Formula	Symmetry	Case	Method	50% thermal conductivity accumulation frequency [cm^-1]
Cs2MnBr5	P4/mmm	300 K	ML-r2SCAN+U	26.5
Na2LiCuO2	P42/mnm	300 K	ML-r2SCAN	58.8
CoCuInO4	P41	300 K	ML-r2SCAN+U	55.4
In6Si3Ag6SnS19	R3m	300 K	ML-r2SCAN	21.4
Rb2Zn3Se4	Ibam	300 K	ML-r2SCAN	32.8
Sr3B2S6	C2/c	300 K	ML-r2SCAN+rVV10	44.9
CoMn3O8	R-3m	at 300 K	ML-r2SCAN+rVV10	133
KBiCr2O8	I-4	300 K	ML-r2SCAN	57.8
Nd3(TeO6)(BO3)	P63	300 K	ML-r2SCAN	51.3
Ag3Bi4Mo3W2AuO23	I-42m	300 K	ML-r2SCAN	40.2
RbLaPo2	R-3m	300 K	ML-r2SCAN+rVV10	35.7
Ba5OS4	Immm	300 K	ML-r2SCAN+rVV10	35.1
K6SbMo2PO14	P21	300 K	ML-r2SCAN	34.2
HfAl3Pb2F21	Cmmm	at 300 K	ML-r2SCAN	51.2
MgInAsSe	P-42m	300 K	ML-r2SCAN+rVV10	40.5
Os2OCl8	C2/m	300 K	ML-r2SCAN	34.4
Ni2Br3ClO12	Pmmm	300 K	ML-r2SCAN	46.1
NaYMgWO6	Pmn21	300 K	ML-r2SCAN	56.6
Ca3Al2N4	C2/c	at 300 K	ML-r2SCAN	79.0
SrBi2O4	Pbam	at 300 K	ML-r2SCAN	38.3
CuFeCr4Se4Te4	F-43m	300 K	ML-r2SCAN	35.8
ZnHgCd2Se4	C2	300 K	ML-r2SCAN+rVV10	23.8
CdZnO2	Pna21	300 K	ML-r2SCAN	48.0
Li3Co5Ge6O20	P1	at 300 K	ML-r2SCAN+U	65.2
ErBr3 (erbium tribromide)	C2/m	300 K	ML-r2SCAN+rVV10	23.5
Sr4MnTiO8	P21/m	300 K	ML-r2SCAN+U	67.2
LuCoBi2Cl12	R3	300 K	ML-r2SCAN+rVV10	21.3
Cs3AsSeS3	R3c	at 300 K	ML-r2SCAN+rVV10	19.2
MgPO2S	C2/c	300 K	ML-r2SCAN+rVV10	74.8
Pb2AlAuTe2S3	P1	at 300 K	ML-r2SCAN+rVV10	23.3
CaMg5P4	P-3m1	at 300 K	ML-r2SCAN	90
Hf3ZrAs4O18	Cmce	300 K	ML-r2SCAN	56.2